Estimates, from a fitted model

For each compound: ML-estimated energy of formation [eV/atom]; ML-estimated total thermal conductivity [W/(m K)]; ML-estimated shear modulus [GPa]; ML-estimated T_m [K]
MnNbH2O5: -2.1 2.11 53 1152
Ir3O8: -0.68 48.8 96 1439
BaPbCl6: -1.6 0.66 10.5 680
NaMoO3: -2.1 27.4 69 1452
DyEr3Cl12: -2.6 1.16 11.5 1018
K2Cr5Hg2O12: -1.9 2.12 34.2 1462
Cu3O2: -0.65 4.36 21.4 1404
Rb2SiAs4O9: -1.9 1.22 18.1 840
Mn0.9Sn0.1Te6O13: -1.2 1.66 25.3 991
LaP4 (C2/c): -0.78 3.04 30.1 1383
PrO6: -1.2 1.46 14.9 672
Cs9NaReAg3O10: -1.4 0.51 10.6 906
HoEr2I9: -1.6 0.63 8.5 1131
Tc2S5F4: -1.2 2.71 15.5 678
TiNi2Ge: -0.57 9.3 47.6 1661
CaCBr6: -0.9 0.99 5.2 489
Sr3CaAl3H17: -0.38 3.20 32.5 987
Fe3Sb: -0.03 11.6 46.3 1289
YbAlFe2Cu3O9: -1.9 4.15 64 1571
GeTaF7: -2.9 1.07 12.9 513
CsSe2: -0.8 0.57 6.2 741
NiIr: 0.02 79 131 1958
Zn4Si2Tc6O29: -1.7 2.03 23.3 959
NaIN2F2: -1.0 0.98 7.2 449
InClO (P4/nmm): -1.7 5.8 23.3 1347
La4Be13: -0.09 25.4 60 1714
Hf5Si3: -0.8 18.0 97 2824
Ca2Mn: -0.01 5.3 13.2 1116
O5SeW: -1.6 2.13 25.9 900
CaLiI3: -1.7 0.65 9.2 775
Rh3Al: -0.52 28.8 90 1834
Cs2W2SO10: -2.1 1.30 18.6 1032